These calculated values have been blurred a little, so none is exact

Q: What does approximate HSE give for the (Si(Hf) + Ta(Hf)) complex in monoclinic HfO2 (space group P21/c, No. 14)?
A: The (2+/+) double donor level above the valence band is 0.47 eV.

Q: What does approximate HSE give for the (N(C) + O(C)) complex in cubic diamond (C)?
A: The E_bind (positive = bound) for Fermi energy at the conduction band edge is 3.2 eV.

Q: What does approximate HSE give for the (C(O) + Na(i)) complex in alpha-quartz SiO2 (space group P3221, No. 154) (remark: C_O–Na_i(+3) may not be converged; the host may rearrange around C_O–Na_i(+3))?
A: The E_bind (positive = bound) for Fermi energy at the valence band edge is -1.61 eV.

Q: What does approximate HSE give for the (Sr(Hf) + Ti(Hf)) complex in HfZrO4 (space group Pc, No. 7) (long-range-ordered alloy)?
A: The (2-/3-) triple acceptor level above the valence band is 4.41 eV.

Task: estimate the approximate HSE result for the (C(Si) + Vac(Si)) complex in 4H-SiC (space group P63mc, No. 186) (remark: C_Si–v_Si can rearrange into a lower defect).
Answer: (0/-) acceptor level above the valence band 1.49 eV

Q: What does approximate HSE give for the (Vac(O) + H(i)) complex in zircon (ZrSiO4) (remark: the atom fills the vacancy)?
A: The E_bind (positive = bound) for (Vac(O)-H(i))[+] formed from Vac(O)[0] + H(i)[+] is 1.66 eV.

Q: What does approximate HSE give for the (Ca(Al) + Cl(O)) complex in corundum (Al2O3)?
A: The E_bind (positive = bound) for (Ca(Al)-Cl(O))[+] formed from Ca(Al)[0] + Cl(O)[+] is 1.15 eV.

Q: What does approximate HSE give for the (Hf(Al) + Si(Al)) complex in AlN?
A: The E_bind (positive = bound) for neutral pair from neutral constituents is 1 eV.

Task: estimate the approximate HSE result for the (Al(Zr) + Y(Zr)) complex in monoclinic ZrO2 (remark: the host may rearrange around Al_Zr–Y_Zr(0)).
Answer: (0/2-) transition level above the valence band 1.21 eV

Task: estimate the approximate HSE result for the (Cd(Ga) + Ga(i)) complex in GaN.
Answer: E_bind (positive = bound) for Fermi energy at the valence band edge 1.89 eV

Q: What does approximate HSE give for the (Mg(In) + Mg(In)) complex in InP (remark: the host may rearrange around Mg_In–Mg_In(0))?
A: The (0/2-) transition level below the conduction band is 1.43 eV.

Task: estimate the approximate HSE result for the (C(B) + O(N)) complex in h-BN (space group P63/mmc, No. 194).
Answer: (-/2-) double acceptor level above the valence band 5.4 eV